Estimates, from a fitted model

For each compound: ML-estimated highest optical phonon frequency [cm^-1]; ML-estimated Debye temperature [K]; ML-estimated ΔH_f [eV/atom]; ML-estimated thermal conductivity [W/(m K)]
Ni₃SbTeAsSe₅ is 272 226 -0.31 2.2
H₄NO₄F [I4₁/a, tetragonal] is 3613 282 -0.55 1.3
Mn₀.₉₈Fe₀.₀₀₆Zn₀.₀₀₄Sn₀.₉₇Y₀.₀₄Bi₂O₆ is 651 320 -1.64 1.8
calcium thiosilicate is 536 346 -1.80 2.6
LiAlH₂CO₅ is 3304 549 -2.07 2.3
Mg₄ZnTe₅ is 279 198 -0.96 3.6
Al₃C₃Cr₄Tb₂ is 624 492 -0.38 12
CaHgH₁₆I₄O₈ [Cmce, orthorhombic] is 3036 184 -0.99 1.1